According to ML-r²SCAN, orthorhombic Au$_4$Pd$_3$Sr$_2$ [Fmmm, #69] has an electron-phonon resistivity at 300 K of 16.5 micro-ohm cm.
At the ML-GGA-PBEsol level, hexagonal Fe$_3$Si [P6$_3$/mmc, #194] shows an electron-phonon resistivity at 300 K of 28.4 micro-ohm cm.
At the ML-GGA-PBEsol level, cubic Ge$_7$Ni$_7$Si [P$\bar{4}$3m, #215] shows an electron-phonon resistivity at 300 K of 20.8 micro-ohm cm.
At the ML-GGA-PBEsol level, orthorhombic GaNY$_3$ [Cmcm, #63] shows an electron-phonon resistivity at 300 K of 60 micro-ohm cm.
According to ML-r²SCAN, orthorhombic BiS$_2$Sc$_3$ [Immm, #71] has an electron-phonon resistivity at 300 K of 47 micro-ohm cm.
According to ML-PBEsol + spin-orbit coupling, Y5Mg5AlNiRh12 [P4mm] has an electron-phonon resistivity at 300 K of 11.8 micro-ohm cm.
At the ML-r²SCAN level, LaRhC [P42/mmc] shows an electron-phonon resistivity at 300 K of 13.5 micro-ohm cm.
At the ML-r²SCAN level, monoclinic Ba$_3$Cu$_2$P$_4$ [C2/m, #12] shows an electron-phonon resistivity at 300 K of 81 micro-ohm cm.
At the ML-r²SCAN level, hexagonal Cu$_2$MgRh [P6$_3$/mmc, #194] shows an electron-phonon resistivity at 300 K of 9.2 micro-ohm cm.
At the ML-r²SCAN level, tetragonal PPdSnZr [P4/nmm, #129] shows an electron-phonon resistivity at 300 K of 33.2 micro-ohm cm.
At the ML-GGA-PBEsol level, Hf3Zr6Ta5C11N4 [C2/m] shows an electron-phonon resistivity at 300 K of 19.8 micro-ohm cm.
At the ML-r²SCAN level, SrCu4Si3 [P4/mmm] shows an electron-phonon resistivity at 300 K of 12.1 micro-ohm cm.
According to ML-r²SCAN, monoclinic C$_5$ScTi$_5$ [C2/m, #12] has an electron-phonon resistivity at 300 K of 31.2 micro-ohm cm.
At the ML-r²SCAN level, rhombohedral Dy$_2$HSi [R$\bar{3}$m, #166] shows an electron-phonon resistivity at 300 K of 48 micro-ohm cm.
At the ML-r²SCAN level, orthorhombic La$_3$Si$_5$ [Fdd2, #43] shows an electron-phonon resistivity at 300 K of 122 micro-ohm cm.
According to ML-GGA-PBEsol, trigonal Cr$_{14}$MgP$_6$Y$_7$Zn$_2$ [P3m1, #156] has an electron-phonon resistivity at 300 K of 154 micro-ohm cm.